Surrogate-model predictions

ML-r2SCAN+rVV10 gives the HoTe(100)/BaZrO3(110) interface (remark: this method failed a lab check: work of separation) a work of separation of 1 J/m². ML-r2SCAN+rVV10 predicts that P63/mmc Nb2GaC(10-10) on Pm-3m Na3OCl(110) (remark: this method failed a lab check: work of separation) has a work of separation of 0.7 J/m². ML-r2SCAN+rVV10 predicts that the Fe(100)/PtF4(100) interface (remark: this method failed a lab check: work of separation) has a work of separation of 2.4 J/m². ML-r2SCAN+rVV10 predicts that C2/m TaTe2(20-1) on Pm-3m CuAu3(111) has a work of separation of 0.9 J/m². ML-r2SCAN+rVV10 gives F-43m ZnSe(111)A on P63/mmc GaSe(0001) a work of separation of 0.2 J/m². ML-r2SCAN+rVV10 gives Fm-3m LaTe(100) on Pm-3m YbIn(111) a work of separation of 1.2 J/m². ML-r2SCAN+rVV10 gives P63/mmc MnSb(10-10) on P63/mmc Ru(0001) a work of separation of 2.9 J/m². ML-r2SCAN+rVV10 gives the NdGa2(0001)/tetragonal BaTiO3(110) interface (remark: this method failed a lab check: work of separation) a work of separation of 1.8 J/m². ML-r2SCAN+rVV10 gives the TaNi2(110)/MgMoN2(10-10) interface (remark: this method failed a lab check: work of separation) a work of separation of 2 J/m². ML-r2SCAN+rVV10 gives the Rh(001)/NiSi2(111) interface (remark: this method has passed no lab check, and failed one on pairs that react) a work of separation of 4.7 J/m². ML-r2SCAN+rVV10 gives the A15 W(110)/RbSmO2(10-14) interface (remark: this method failed a lab check: work of separation) a work of separation of 1.5 J/m². ML-r2SCAN+rVV10 predicts that the BiTi8O7(010)/Li(100) interface has a work of separation of 1.4 J/m². ML-r2SCAN+rVV10 gives Fd-3m LaMg2(100) on Fm-3m TiN(100) a work of separation of 1.8 J/m². ML-r2SCAN+rVV10 gives the NdTe(100)/CaCd2Sb2(10-11) interface (remark: this method failed a lab check: work of separation) a work of separation of 0.8 J/m². ML-r2SCAN+rVV10 predicts that the SrNbO3(010)/CsCl(110) interface (remark: this method failed a lab check: work of separation) has a work of separation of 0.8 J/m². ML-r2SCAN+rVV10 gives the RuAl(110)/NiSi2(111) interface (remark: this method has passed no lab check, and failed one on pairs that react) a work of separation of 3.6 J/m². ML-r2SCAN+rVV10 predicts that the ErAs(100)/GeSe(001) interface (remark: this method failed a lab check: work of separation) has a work of separation of 0.5 J/m². ML-r2SCAN+rVV10 predicts that the TaO2(100)/Sr4As2O(101) interface (remark: this method failed a lab check: work of separation) has a work of separation of 1 J/m². ML-r2SCAN+rVV10 predicts that the LiZn(111)/Ba4As2O(001) interface (remark: this method failed a lab check: work of separation) has a work of separation of 0.9 J/m². ML-r2SCAN+rVV10 gives the Ti5Si3(0001)/Hf(0001) interface a work of separation of 3.8 J/m². ML-r2SCAN+rVV10 gives R-3m Ca2AsI(10-14) on Cmce Ba2PdF6(100) a work of separation of 1.3 J/m². ML-r2SCAN+rVV10 predicts that the RuGe(100)/BaHI(001) interface has a work of separation of 0.8 J/m². ML-r2SCAN+rVV10 gives the SrO(100)/CaMg2As2(0001) interface a work of separation of 1.1 J/m². ML-r2SCAN+rVV10 gives the TaTe4(100)/Pd5B2(201) interface a work of separation of 1.5 J/m².